Estimated by a model fitted to DFT

{"formula": "rhombohedral AlLaO3", "case": "Ta_La–W_La center", "xc": "ML-estimated hybrid DFT (HSE06)", "remark": "shallow levels aren't counted", "transition level (4+/3+) above E_v [eV]": 2.77}
{"formula": "wurtzite AlN", "sg": "P63mc", "case": "Br on N's site next to K on Al's site", "xc": "ML-hybrid DFT (HSE06)", "remark": "shallow levels aren't counted", "donor level (1+/0) above E_v [eV]": 1.16}